According to ML-r2SCAN+rVV10, Im3̄m niobium(110) deposited on Pnma iron carbide (010) (remark: this method failed a lab check) has a work of interfacial separation of 4.79 J m-2.

According to ML-r2SCAN+rVV10, Im-3m Li(110) on Pm-3n V3Sn(100) (remark: this method failed a lab check) has a work of interfacial separation of 1.85 J m-2.

At the ML-r2SCAN+rVV10 level, I4₁/a strontium tungstate (101) deposited on F4̄3m ScNiBi(110) (remark: this method failed a lab check) shows a work of interfacial separation of 0.79 J m-2.

At the ML-r2SCAN+rVV10 level, Im3̄m tantalum(100) deposited on P4mm barium titanate (100) (remark: this method failed a lab check) shows a work of interfacial separation of 3.07 J m-2.

At the ML-r2SCAN+rVV10 level, Cmcm Fe3Al2Si4(001) on Pnma PbBi2S4(100) (remark: this method failed a lab check) shows a work of interfacial separation of 1.82 J m-2.

At the ML-r2SCAN+rVV10 level, Pm-3m NdZn(110) on Pa-3 RuS2(100), fit 2 (remark: this method failed a lab check) shows a work of interfacial separation of 2.36 J m-2.

According to ML-r2SCAN+rVV10, Pna21 CdP2(100) on C2221 Sc3NbO7(010), fit 2 (remark: this method failed a lab check) has a work of interfacial separation of 0.69 J m-2.

At the ML-r2SCAN+rVV10 level, P63/mcm Ti5Si3(0001) on Fd-3m TiW(111) [bcc (111)] (remark: this method failed a lab check) shows a work of interfacial separation of 5.34 J m-2.